Neural-network predictions for possibly hypothetical materials

With ML-DFT (r2SCAN), we obtain for a BaPt₂Sn(102) slab (Pnma) a work function of 2.86 eV.
With ML-r2SCAN+rVV10 with HSE06 band edges, we obtain for RbSmSe₂(101̄4) deposited on SrMg₂N₂(101̄1) (remark: 4f levels left out) a valence band offset Ev(RbSmSe₂) − Ev(SrMg₂N₂) of -0.61 eV.
Calculations on bilayer TaSe2Cl2 with ML-r2SCAN+rVV10 (remark: this method failed a lab check) yield a separation energy per unit area of 0.234 J m-2.
With ML-DFT (r2SCAN), we obtain for amorphous SiO₂/HfO₂ with a mixed-oxide dipole layer (75% La, 25% W) (remark: a learned potential made the glass; this method failed a lab check; the HfO2 is largely crystalline) a threshold-voltage change (ΔVTH) of -0.503 V.
With ML-DFT (r2SCAN), we obtain for a Ni₄Zn₃Sn(021) slab (Pmmn) a surface formation energy of 1.41 J m-2.
With ML-DFT (r2SCAN), we obtain for a NbPd₉Ga₂(001) slab (P4/mmm) a surface formation energy of 1.55 J m-2.
Calculations on non-crystalline Ga–Al–Ge–Te (8 at.% Ga, 8 at.% Al, 43 at.% Ge and 41 at.% Te) with an ML model of a learned potential yield a specific mass of 5.08 g/cc.
Calculations on the point defect Al_Zn in ZnSiO₃ (C2/c) with ML-hybrid DFT (HSE06) (remark: further charges may be stable) yield a transition level ε(+/0) measured from the VBM of 5.21 eV.